Properties predicted by machine learning:

compound, functional, remark, static dielectric constant
Hf0.54Ta0.25Al0.21O2.02 glass, ML-DFT (r2SCAN), a learned potential made the glass, 16.9